Learned estimates of DFT results for materials that may not exist (not simulated directly):

Calculations on tetragonal BeHg$_2$CdSe$_4$ (I$\bar{4}$2m, #121) with ML-r2SCAN+rVV10 yield a hole effective mass of 0.65 mₑ.
Calculations on the Sn–Zn antisite pair in orthorhombic ZnSn$_3$O$_8$ (Iba2, #45) (charge: 0) with ML-r2SCAN+U yield a site-exchange energy for two neighboring atoms of -0.02 eV.
Calculations on monoclinic Ba$_6$RhN$_2$Br$_3$ (P2/m, #10) with ML-r2SCAN+rVV10 yield a hole effective mass of 2.23 mₑ.
With ML-r²SCAN, we obtain for tetragonal La$_2$Al$_2$Ni (P4/mbm, #127) a predicted electronic band gap of 0.00 eV.
Calculations on amorphous Ge56Se27S17 with ML-r²SCAN (remark: a learned potential made the glass) yield a static k value of 20.6.
With ML-r²SCAN, we obtain for triclinic Ca$_3$ZrZn$_3$SO$_7$ (P$\bar{1}$, #2) (at a temperature of 300 K) a monoisotopic lattice thermal conductivity of 3.7 W/m·K.
Calculations on amorphous Zn$_{15.1}$W$_{13}$In$_7$O$_{64.8}$ with ML-r2SCAN+rVV10 (remark: a learned potential made the glass) yield a density ρ of 6.26 g cm⁻³.
With ML-r2SCAN+rVV10, we obtain for bilayer ThTe$_2$ (remark: this method failed a lab check) a W$_{sep}$ of 0.255 J/m2.